According to ML-r2SCAN+rVV10, a film of CuZn(110) on MgTiO₃(10−14) (remark: this method failed a lab check) has a W_sep of 0.79 J/m².